Surrogate-model predictions for known or invented materials:

compound & symmetry & functional & maximum Drude plasma frequency [eV] \\
\hline
plutonium palladium oxide Pu4Pd2O & P21/m, no. 11 & ML-r2SCAN meta-GGA & 1.41 \\